Estimated by a model fitted to DFT

Q: What does ML-predicted HSE06 give for interstitial N in the +1 charge state in SiC (4H)?
A: The migration enthalpy is 2.62 eV.